Estimates, from a fitted model

Table. ML-estimated energy gap [electron-volts].
KSmGeTe2.16Se1.84 = 1.39
Li9Fe2Co4P3Se20 = 1.38
ClCuErSe2 = 1.73
KAlS2 = 4.48
In0.2Ga0.4As0.8P0.6 = 0.99
FeCuSeF = 1.38
Ag2BeGeTe4 = 0.95
Hg3Se1.5S0.5Cl2 = 2.35
Nd2KHO3 = 4.08
Hg3Cd3P4PbCl6 = 2.22
Sr2MgSO6 (space group I4/m, #87) = 5.95
In3GaO6 = 3.24
K2VLiSe4 (space group Fddd, #70) = 1.70
Pb2Sn4O9F2 = 3.44
SmBSeO2 (space group Cmc21, #36) = 3.25
In0.82Sn0.18O = 1.53
La2VAlO6 = 1.45
Sr2Ca0.05Mg0.95MoO6 = 2.65
In0.995Se0.995B0.0095Si0.0005 = 1.32
InSe0.4Te0.6 = 0.69
Na3SiO = 1.45
MgPt4O5 (space group C2/m) = 0.92
CuAl0.73Ga0.27O2 = 3.09
TmBaAgSe3 (space group Cmcm, #63) = 2.14
FeSi4As4 = 0.91
AgDy(PSe3)2 = 1.87
Nb2H16N4O7 = 4.15
Dy1.86La0.14Zr2O7 = 4.85
Ag2PdF2(SO3)2 = 2.59
Sr3Ta2ZnS9 (space group P-3m1, #164) = 1.76
As2Te2.6S0.4 = 0.80
CsMnC3O3 = 2.93